In place of calculations or measurements, all entries below give a machine-learned model's estimate of what the named method would yield. Some random noise has been added.

In the estimated HSE06 description of the O_i defect directly beside one B atom in place of a host Mo atom in MoS2 (P63/mmc), the binding energy (separated minus paired, all defects neutral) is 0.7 eV.
Within the estimated HSE06 approximation, the pairwise binding energy for C at a site normally held by Al paired with a single F interstitial at nearest-neighbour distance in AlAs (F-43m) (remark: all defects neutral) takes the value 1.8 eV.
Evaluating the defect-defect binding energy for one H atom in an interstitial position in the first coordination shell of Ni on the Hf sublattice in polar orthorhombic HfO2 (remark: all defects neutral) with estimated HSE06 gives 5.64 eV.
Evaluating the pair binding energy (neutral charge states, negative if unbound) for LaAlO3 (R-3c) containing the Zn_La substitutional defect and the Co interstitial as nearest neighbours with estimated HSE06 gives about 5.5 eV.
The binding energy (cost of moving the two defects far apart, all species neutral) for an extra Ag atom between lattice sites and interstitial Nb side by side in SiC (F-43m), according to estimated HSE06, is about 2.55 eV.
Using estimated HSE06, we find that the pair binding energy for the Hf interstitial paired with one Bi atom in place of a host O atom at nearest-neighbour distance in cuprite Cu2O (remark: all defects neutral) is 0.9 eV.
